Estimated by a model fitted to DFT

anti-ThCr2Si2-type Gd₂BiO₂ (001)/tetragonal Nb₅Ge₃ (110) was studied in ML-r²SCAN+rVV10, where its work of separation equals 2.89 J/m².
Within ML-r²SCAN+rVV10, La (001) bonded to 4H-structured SiC (101̄0) (remark: this method failed its lab check) is found to have a work of separation of 3.25 J/m².
Within ML-r²SCAN+rVV10, P42/nmc HfO2(001) on Fm-3m Cs2SnCl6(110) is found to have a work of separation of 0.43 J/m².
Within ML-r²SCAN+rVV10, hexagonal Mg (0001)/orthorhombic Sc₂Te₃ (001) (remark: this method failed a lab check: work of separation) is found to have a work of separation of 0.59 J/m².
cubic V₃Si (110)/hexagonal Ru (101̄0) was studied in ML-r²SCAN+rVV10, where its work of separation equals 5.74 J/m².
Pnma TiSi(110) on Fm-3m Au(100) was studied in ML-r²SCAN+rVV10, where its work of separation equals 2.66 J/m².
tetragonal TaAs (001)/orthorhombic Ti₆Ge₅ (010) was studied in ML-r²SCAN+rVV10, where its work of separation equals 2.71 J/m².
Within ML-r²SCAN+rVV10, cubic Na₂Se (110)/trirutile-type MgTa₂O₆ (101) is found to have a work of separation of 0.73 J/m².